Machine-learning estimates, not calculations

- Fm-3m LaMg3(100) on Pbam Ti9Se2(100): surrogate r2SCAN+rVV10 work of separation 2.3 J/m²
- Sr(001) on Ti-ended Ti2SC(0001) (211 MAX structure): surrogate r2SCAN+rVV10 (remark: this method has passed no lab check, and failed one on pairs that react) work of separation 1.6 J/m²
- Fm-3m YP(100) on C2/m TaAs2(10-1): surrogate r2SCAN+rVV10 work of separation 0.8 J/m²
- Pd<sub>4</sub>Se (100)/CuGaS<sub>2</sub> (101) junction: surrogate r2SCAN+rVV10 (remark: this method failed a lab check: work of separation) work of separation 1.9 J/m²
- LiH (100)/FeGa<sub>3</sub> (001) junction: surrogate r2SCAN+rVV10 work of separation 0.7 J/m²
- P4/mmm TaRu(101) on Pnma SrNbO3(010): surrogate r2SCAN+rVV10 work of separation 2.8 J/m²
- Ti<sub>2</sub>Se (010)/Lu (0001) junction: surrogate r2SCAN+rVV10 work of separation 3 J/m²
- interface between Zn (0001) and GeO<sub>2</sub> (101) (rutile type): surrogate r2SCAN+rVV10 (remark: this method failed a lab check: a work of adhesion's change between two substrates) work of separation 1 J/m²
- Mo<sub>2</sub>B (001)/As<sub>2</sub>Te<sub>3</sub> (001) junction: surrogate r2SCAN+rVV10 (remark: this method failed a lab check: work of separation) work of separation 3.4 J/m²
- Pt<sub>3</sub>Si (110)/SrMg<sub>2</sub>Bi<sub>2</sub> (10-11) junction: surrogate r2SCAN+rVV10 (remark: this method failed a lab check: work of separation) work of separation 1.6 J/m²
- Ti (10-10)/Ni<sub>3</sub>P (110) junction: surrogate r2SCAN+rVV10 work of separation 4.3 J/m²
- monoclinic BiVO<sub>4</sub> (010)/LiF (100) junction: surrogate r2SCAN+rVV10 work of separation 0.3 J/m²
- CoSi<sub>2</sub> (110)/PrN (100) junction: surrogate r2SCAN+rVV10 (remark: this method failed a lab check: work of separation) work of separation 1.7 J/m²
- Fe<sub>3</sub>Al (100)/PrMg<sub>2</sub> (100) junction: surrogate r2SCAN+rVV10 work of separation 3 J/m²
- KYS<sub>2</sub> (10-14)/Ba<sub>3</sub>TiS<sub>5</sub> (001) junction: surrogate r2SCAN+rVV10 work of separation 0.7 J/m²
- Ti (10-10)/Na<sub>2</sub>Se (111) junction: surrogate r2SCAN+rVV10 (remark: this method failed a lab check: work of separation) work of separation 0.9 J/m²
- Ta<sub>5</sub>B<sub>6</sub> (010)/Ca<sub>2</sub>ZnN<sub>2</sub> (001) junction: surrogate r2SCAN+rVV10 (remark: this method failed a lab check: work of separation) work of separation 1.6 J/m²
- Fdd2 Ag2O3(010) on P42/nmc HfO2(001): surrogate r2SCAN+rVV10 work of separation 1.7 J/m²
- interface between Ga (010) and rock salt-type LiF (110): surrogate r2SCAN+rVV10 (remark: this method failed a lab check: a work of adhesion's change between two substrates) work of separation 0.4 J/m²
- interface between Rh (001) and anti-rutile-type Ti<sub>2</sub>N (101): surrogate r2SCAN+rVV10 (remark: this method has passed no lab check, and failed one on pairs that react) work of separation 4.6 J/m²
- interface between TiN (001) and zircon-type HfSiO<sub>4</sub> (100): surrogate r2SCAN+rVV10 (remark: this method failed a lab check: a work of adhesion's change between two substrates) work of separation 0.8 J/m²
- MnPt (001)/Ti<sub>2</sub>AlC (0001) junction: surrogate r2SCAN+rVV10 work of separation 4 J/m²
- PdSb<sub>2</sub> (100)/monoclinic Ga<sub>2</sub>O<sub>3</sub> (100) junction: surrogate r2SCAN+rVV10 (remark: this method failed a lab check: work of separation) work of separation 0.4 J/m²
- Nb<sub>3</sub>B<sub>2</sub> (100)/Au (111) junction: surrogate r2SCAN+rVV10 work of separation 3.3 J/m²
- CuInSe<sub>2</sub> (101)/orthorhombic BaTiO<sub>3</sub> (100) junction: surrogate r2SCAN+rVV10 work of separation 0.5 J/m²
- Ca (100)/MgAg (111) junction: surrogate r2SCAN+rVV10 work of separation 1.8 J/m²
- Pm-3m YZn(111) on Fm-3m ThP(100): surrogate r2SCAN+rVV10 work of separation 1.9 J/m²
- FeRh (100)/ZnGa<sub>2</sub>O<sub>4</sub> (100) junction: surrogate r2SCAN+rVV10 (remark: this method failed a lab check: work of separation) work of separation 3.3 J/m²
- BaMg<sub>2</sub>Sb<sub>2</sub> (0001)/CaO (100) junction: surrogate r2SCAN+rVV10 work of separation 0.8 J/m²
- ScSi (001)/AlTi<sub>4</sub>N<sub>3</sub> (0001) junction: surrogate r2SCAN+rVV10 work of separation 3.4 J/m²
- P-3m1 HfTe2(0001) on P3221 CaIr2P2(0001): surrogate r2SCAN+rVV10 (remark: this method failed a lab check: work of separation) work of separation 0.9 J/m²
- Au (110)/CuAlTe<sub>2</sub> (110) junction: surrogate r2SCAN+rVV10 (remark: this method failed a lab check: work of separation) work of separation 1.2 J/m²